## MgSe (space group F-43m), (100) facet, from the bulk band edges
ML-r2SCAN+rVV10 results
ionization energy: 6.5 eV

## Ca₂N₉B (space group P6/mmm)
ML-r²SCAN results
bulk elastic modulus: 51 GPa

## MnVFeAs₂O₁₀ (space group P2₁/m)
ML-r2SCAN+U results
me*: 4 m0

## PmTaBr₈ (space group Pm)
ML-r2SCAN+rVV10 results
hole mass: 2.9 m0

## a-Y₀.₄₇Si₀.₄₃Al₀.₁O₀.₉₈₆N₀.₄₈₆
ML-HSE06 results
remark: a learned potential made the glass
estimated gap with tail states: 4.3 eV

## Sr₂Nb₅O₉(001)/Bi₂O₂Se(103) interface
ML-r2SCAN+rVV10 results
remark: this method failed a lab check
work per unit area to separate the interface into two free surfaces: 1.4 J/m2

## ZrRu on ZnO(000-1)
ML-r2SCAN with HSE06 band edges results
remark: this method failed a lab check
n-type SBH: 0.2 eV

## largely disordered Pt₃Zr–a-HfSiO₄ interface, interfacial oxygen 4.5 nm⁻²
ML-r²SCAN results
remark: a learned potential made the glass
work per unit area to separate the interface without relaxation: 2.5 J/m2